ML estimates (not calculations).

ML-DFT-r2SCAN gives selenium in palladium at 500 K a free energy of segregation to grain boundaries of -0.76 eV.
ML-r²SCAN+D3 predicts that a-Ge–Sb–Se (15 at.% Ge, 9 at.% Sb and 76 at.% Se) (remark: a learned potential made the glass) has a formation energy of -0.10 eV/atom.
ML-DFT-r2SCAN predicts that Lu₂PdRh (Pm3̄m) has a phonon-limited resistivity at 300 K of 9.1 μΩ cm.
ML-RPBE gives a (011̄2)-oriented surface of AgMn₃S₆ (R3̄) an adsorption energy of OH by RPBE of 0.60 eV.